1. Cs2K2MgIn2As4 (Pban): ML-r²SCAN+rVV10 mean electron effective mass 0.202 m_e